Machine-learning estimates (not calculations)

crystal; theory; remark; unrelaxed work of separation [J m-2]
Tc3Au electrode on amorphous SiO2; ML-r2SCAN; a learned potential made the glass; 0.4